1. YCuZnGe2 in Im-3m: ML-r2SCAN meta-GGA bulk modulus B 94 GPa